Estimated by a model fitted to DFT

ML-predicted r2SCAN+rVV10 predicts that a film of cementite-type Cr3C(001) on B2 ErMg(110) has a work of separation per unit area of 3.63 J/m2.
ML-predicted r2SCAN+rVV10 gives a film of cubic V3Sb(100) on β-CdUO4(010) (remark: this method failed a lab check: work of separation) a work of separation per unit area of 2.4 J/m2.
ML-predicted r2SCAN+rVV10 predicts that a film of hexagonal Sr(10-11) on cubic LaRh2(110) has a work of separation per unit area of 2.15 J/m2.
ML-predicted r2SCAN+rVV10 gives P4/nmm ZrSiSe(001) on Pm-3m PdCu3(100) a work of separation per unit area of 1.46 J/m2.
ML-predicted r2SCAN+rVV10 gives a film of tetragonal Mn2Au(001) on tetragonal CuGaS2(103) (remark: this method failed a lab check: work of separation) a work of separation per unit area of 2.19 J/m2.
ML-predicted r2SCAN+rVV10 predicts that a film of tetragonal Ba2OTe(001) on orthorhombic Sn2S3(001) has a work of separation per unit area of 0.35 J/m2.
ML-predicted r2SCAN+rVV10 gives a film of cubic PdCu3(111) on ZrSi2-type HfGe2(010) a work of separation per unit area of 3.06 J/m2.
ML-predicted r2SCAN+rVV10 predicts that a film of hexagonal V2AlC(0001) on WC-type MoP(10-11) has a work of separation per unit area of 5.06 J/m2.
ML-predicted r2SCAN+rVV10 predicts that a film of face-centered cubic Ag(111) on hexagonal AlN(11-20) (remark: this method failed a lab check: work of separation) has a work of separation per unit area of 1.15 J/m2.
ML-predicted r2SCAN+rVV10 predicts that CoAl(110) in contact with GaN(10−10) (remark: this method failed its lab check) has an interface separation energy of 2.22 J/m2.
ML-predicted r2SCAN+rVV10 predicts that F-43m AlSb(110) on R-3m KPrO2(10-14) has a work of separation per unit area of 0.57 J/m2.
ML-predicted r2SCAN+rVV10 gives Mo(110) in contact with Pd2Si(0001) (remark: this method has passed no lab check, and failed one on pairs that react) an interface separation energy of 3.87 J/m2.
ML-predicted r2SCAN+rVV10 gives Cmce Ga(100) on Cmcm SrSn(010) a work of separation per unit area of 1.11 J/m2.
ML-predicted r2SCAN+rVV10 predicts that R-3m Pt2Te3(0001) on Im-3m W(111) has a work of separation per unit area of 2.05 J/m2.
ML-predicted r2SCAN+rVV10 predicts that a film of rock-salt PaAs(100) on rhombohedral PdCoO2(01-12) has a work of separation per unit area of 2.73 J/m2.
ML-predicted r2SCAN+rVV10 gives K(110) in contact with MgTiO3(10−14) (remark: this method failed a lab check: a work of adhesion's change between two substrates) an interface separation energy of 0.67 J/m2.
ML-predicted r2SCAN+rVV10 predicts that a film of tetragonal Hf2Si(211) on γ-AgI(110) (remark: this method failed a lab check: work of separation) has a work of separation per unit area of 1.43 J/m2.
ML-predicted r2SCAN+rVV10 gives a film of orthorhombic CaTi2O4(010) on orthorhombic VB(010) a work of separation per unit area of 3.27 J/m2.
ML-predicted r2SCAN+rVV10 gives a film of L21 Co2MnAl(111) on trigonal BaMg2Sb2(0001) (remark: this method failed a lab check: work of separation) a work of separation per unit area of 2.14 J/m2.
ML-predicted r2SCAN+rVV10 gives Pnnm PtGe2(110) on Pnma NaMgF3(010) (remark: this method failed a lab check: work of separation) a work of separation per unit area of 0.28 J/m2.
ML-predicted r2SCAN+rVV10 predicts that a film of orthorhombic TiGe2(010) on hexagonal LaSeF(10-14) (remark: this method failed a lab check: work of separation) has a work of separation per unit area of 0.99 J/m2.
ML-predicted r2SCAN+rVV10 gives TiAl(101) in contact with KTaO3(110) (remark: this method failed a lab check: a work of adhesion's change between two substrates) an interface separation energy of 1.62 J/m2.
ML-predicted r2SCAN+rVV10 gives Fm-3m LaMg3(110) on Fm-3m CoSi2(110) a work of separation per unit area of 3.1 J/m2.
ML-predicted r2SCAN+rVV10 predicts that a film of tetragonal Ti2N(110) on hexagonal ZrB2(0001) has a work of separation per unit area of 6.19 J/m2.